Surrogate-model predictions

1. YGe(010) (Cmcm)/Y₃Ge₅(001) (Fdd2) junction: ML-r²SCAN+rVV10 work of separation 2.2 J/m²
2. Ba₂NF(101̄4) (R3̄m)/RbGeI₃(110) (Pm3̄m) junction: ML-r²SCAN+rVV10 work of separation 0.4 J/m²
3. SrHg(100) (Pm3̄m)/Rh₂S₃(100) (Pbcn) junction: ML-r²SCAN+rVV10 (remark: this method failed a lab check: work of separation) work of separation 2.7 J/m²
4. PtSn₂(111) (Fm3̄m)/GaP(100) (F4̄3m) junction: ML-r²SCAN+rVV10 (remark: this method failed a lab check: work of separation) work of separation 1.2 J/m²